Within ML-DFT-r2SCAN, hexagonal AsGePd2Ta4 (P-6m2) is found to have an unscreened Drude plasma frequency ħω_p of 3.20 eV.
Within ML-DFT-r2SCAN, tetragonal PdSb2Y (P4/nmm) is found to have an unscreened Drude plasma frequency ħω_p of 4.38 eV.
Within ML-r2SCAN+rVV10, Ca2Te (R-3m) is found to have an unscreened Drude plasma frequency ħω_p of 1.80 eV.
Within ML-DFT-r2SCAN, orthorhombic Ca5In2Ni (Pbam) is found to have an unscreened Drude plasma frequency ħω_p of 2.45 eV.